Surrogate-model predictions

formula	functional	remark	result
Fm-3m Ir(110) on Pm-3m ScPt(110)	ML-estimated r2SCAN+rVV10	-	separation work 4.56 J m-2
TaB₂ (101̄2) deposited on YInO₃ (101̄0)	ML-estimated r2SCAN+rVV10	this method failed a lab check: work of separation	separation work 2.58 J m-2
Fdd2 Ag2O3(010) on P42/mnm NiF2(100)	ML-estimated r2SCAN+rVV10	-	separation work 0.77 J m-2
Pm-3m LaZn(110) on P-3m1 Ta2C(01-11)	ML-estimated r2SCAN+rVV10	-	separation work 2.56 J m-2
NiSi₂ (110) deposited on NaCl (110)	ML-estimated r2SCAN+rVV10	this method failed a lab check: work of separation	separation work 0.47 J m-2
P6/mmm VB2(10-12) on I4/mmm TaNi2(001)	ML-estimated r2SCAN+rVV10	-	separation work 5.27 J m-2
NbGa₃ (001) deposited on NbC (100)	ML-estimated r2SCAN+rVV10	-	separation work 2.29 J m-2
α-W (110) deposited on CaCl₂ (010)	ML-estimated r2SCAN+rVV10	this method failed a lab check: work of separation	separation work 0.66 J m-2
NbGa₃ (001) deposited on LuIr₂ (110)	ML-estimated r2SCAN+rVV10	-	separation work 4.15 J m-2
Sn (101) deposited on Co₂Si (101)	ML-estimated r2SCAN+rVV10	-	separation work 2.9 J m-2
Ta₄AlC₃ (0001) deposited on TbHg (100)	ML-estimated r2SCAN+rVV10	-	separation work 3.35 J m-2
Cmcm ZrSi2(001) on P-62m TaN(11-20)	ML-estimated r2SCAN+rVV10	-	separation work 2.5 J m-2
CoSn₂ (100) deposited on MoP (101̄0)	ML-estimated r2SCAN+rVV10	-	separation work 1.49 J m-2
TiCoSb (100) deposited on Ba₃TiS₅ (001)	ML-estimated r2SCAN+rVV10	-	separation work 1.2 J m-2
Ta (110)/B-terminated ScB₂ (112̄1) interface	ML-estimated r2SCAN+rVV10	this method has passed no lab check, and failed one on pairs that react	ideal work of separation (W_sep) 5.24 J m-2
Ni₂Ge (001) deposited on Ga (111)	ML-estimated r2SCAN+rVV10	-	separation work 3.26 J m-2
PtGe (001) deposited on Na (110)	ML-estimated r2SCAN+rVV10	-	separation work 1.54 J m-2
PtTe₂ (0001) deposited on AgScO₂ (0001)	ML-estimated r2SCAN+rVV10	this method failed a lab check: work of separation	separation work 1.09 J m-2
Co(0001) on LiTaO3(11−20) (lithium niobate structure)	ML-estimated r2SCAN+rVV10	this method failed a lab check: a work of adhesion's change between two substrates	ideal work of separation (W_sep) 1.55 J m-2
I41/amd Mo2N(001) on P63/mmc MoTe2(0001)	ML-estimated r2SCAN+rVV10	this method failed a lab check: work of separation	separation work 1.2 J m-2
IrGe₄ (101̄1) deposited on YH₂ (110)	ML-estimated r2SCAN+rVV10	-	separation work 1.75 J m-2
Sr (001)/ReO₃ (110) interface	ML-estimated r2SCAN+rVV10	this method has passed no lab check, and failed one on pairs that react	ideal work of separation (W_sep) 2.24 J m-2
cubic BN (110) deposited on trigonal GeO₂ (101̄0)	ML-estimated r2SCAN+rVV10	-	separation work 1.73 J m-2
PtP₂ (100) deposited on BaGeO₃ (001)	ML-estimated r2SCAN+rVV10	-	separation work 0.95 J m-2